Rough figures, taken from calculations and perturbed at random

Q: What does approximate HSE06 give for S_O–F_O in monoclinic hafnium dioxide (P2₁/c) (remark: F_O–S_O(+7) is lower with its parts further apart; F_O–S_O(+7) may not be converged; F_O–S_O(+5) may not be converged; a level of F_O–S_O may be missing)?
A: The (+7/+5) transition level above the valence band is 1.11 eV.